Estimates, from a fitted model

Columns: ML-estimated formation enthalpy [eV per atom]; ML-estimated volume per atom [Å³]
Fe3(AsO4)2 | -1.55 12.11
Y0.62Ho0.38VO4 | -3.18 13.31
Li3Sc6Ga5O18 | -3.05 11.24
Hg3H4Se2S11 | -0.09 20.4
Pd2TiIn | -0.57 16.29
Sc6Ag7AsS15 | -1.19 19.90
Sn0.76In0.24O2 | -1.95 11.90
platinum(IV) bromide (P21/c) | -0.36 28.5
RbLiBrO7 | -0.69 15.15
Sr(PS3)2 | -0.85 23.7
Rb2VBr6 | -1.48 31.9
Ti2Fe | -0.16 14.82
SrCe0.9Y0.1O2.975 | -3.53 15.60
dibromine pentoxide | 0.03 15.94
GdCoO3 | -2.59 10.54
CsAlGeO4 | -2.62 17.23